Estimated by a model fitted to DFT

At the ML-HSE06 level, the nearest-neighbour configuration of B occupying one C site and one O atom in place of a host Si atom in 4H-SiC shows a pair binding energy for a Fermi level at the conduction band's bottom of 1.21 eV.